Output of a DFT surrogate for possibly hypothetical materials (not calculations):

[ML-r2SCAN+rVV10 with HSE06 band edges] HfB2(10-11) [P6/mmm]/CoAsS(010) [Pca2_1] (remark: this method failed a lab check): electron injection barrier = 0.7 eV
[ML-r2SCAN with HSE06 band edges] Mn1 O5 Se2 in Pbcn, no. 60, missing O atom (VO) (remark: further charges may be stable): (+/0) defect level above the top of the valence band = 1.3 eV
[ML-HSE06 with spin–orbit coupling] GaPSb (Sb fraction 0.625)/AlAsSb (Sb fraction 0.25) heterojunction on a (001) In0.125Ga0.875As substrate (remark: this method failed a lab check): barrier height for electrons going from GaP0.375Sb0.625 to AlAs0.75Sb0.25 = -0.2 eV
[ML-r²SCAN] As1 Hf3 Pt1 in Cmcm, no. 63: B0 = 160 GPa
[ML-rev-vdW-DF2] Sn3Ge3S4O2 in Pmn21: predicted VBM–CBM gap = 0.7 eV
[ML-r2SCAN+rVV10] ZrSiSe/ML BiOCl contact: work of separation without relaxation = 0.2 J m⁻²
[ML-r²SCAN] Gd1 Lu1 O3 in P6_3mc, no. 186: average LTC at room temperature excluding isotope scattering, from r2SCAN Boltzmann transport calculations = 11 W/(m K)
[ML-r2SCAN with HSE06 band edges] O9 Pr4 Sr3 in P-3m1, no. 164, antisite Pr on the Sr sublattice (PrSr) (remark: further charges may be stable; 4f levels left out): (0/−) defect level above the top of the valence band = 4.7 eV
[ML-r2SCAN+rVV10] Fm-3m ScSb(100) on Cmcm SnSe(010) (remark: this method failed a lab check): ideal work of separation = 0.5 J m⁻²
[ML-r2SCAN+rVV10 with HSE06 band edges] Ag2 Al1 Ga1 Te4 in I-4, no. 82, missing Ag atom (VAg), Δμ at the growth limit of lowest defect ΔHf (remark: further charges may be stable): formation energy with the Fermi level at midgap = -0.2 eV
[ML-r2SCAN+rVV10 with HSE06 band edges] BaZrO3(100) [Pm-3m]/Rb2HgO2(001) [I4/mmm] heterointerface: barrier height for holes going from BaZrO3 to Rb2HgO2 = 1.0 eV
[ML-r²SCAN] Ga1 O12 Sc7 in P2, no. 3: direction-averaged coefficient of linear thermal expansion (CLTE) at room temperature = 7 10⁻⁶/K
[ML-r2SCAN+rVV10] hafnium aluminum silicon oxide glass (Al/(Hf+Al+Si) = 0.3, Si/(Hf+Al+Si) = 0.25) (remark: a learned potential made the glass): E = 123 GPa
[ML-r2SCAN+rVV10 with HSE06 band edges] monolayer BiOI on In(001) (remark: this method failed a lab check): electron injection barrier = -0.4 eV
[ML-RPBE] Bi1 Pt1 Te1(010) surface in Pca2_1, no. 29: DFT-RPBE adsorption energy E_ads of H = 0.1 eV
[ML-HSE] Ga2 In4 N12 Si3 Zn3 in P-1, no. 2: ε∞ = 5.3
[ML-r2SCAN+rVV10] C7H14INaN6 in C222_1, no. 20: enthalpy of formation = -0.2 eV/atom
[ML-HSE06 with spin–orbit coupling] GeSn (Sn fraction 0.125)/ZnSeTe (Te fraction 0.0625) heterojunction on a (001) Si0.25Ge0.75 substrate (remark: this method failed a lab check): barrier height for holes going from Ge0.875Sn0.125 to ZnSe0.9375Te0.0625 = 1.6 eV
[an ML model of the study of a defect (r2SCAN, against HSE06's band edges)] In4 O12 Sn3 in P-1, no. 2, Na in an interstitial position (Na_i) (remark: further charges may be stable): ΔEf of the defect at midgap under optimal growth conditions for its formation = 0.7 eV
[ML-r²SCAN] Au9 Pt6 Sb5 in C222_1, no. 20: Drude plasma frequency = 3.3 eV
[ML-r²SCAN] indium oxide chloride (InOCl) in R-3m, no. 166: valence-band hole effective mass = 2.6 mₑ
[ML-GGA-PBEsol] Ga1 Se2 Zn1 in P4/nmm, no. 129: electron-phonon resistivity at 300 K = 41 micro-ohm cm
[ML-r2SCAN and r2SCAN+rVV10] Ir2 Se6 Si1 in C2, no. 5: ε∞ = 13
[ML-HSE] PdKF5 in Immm: predicted VBM–CBM gap = 2.6 eV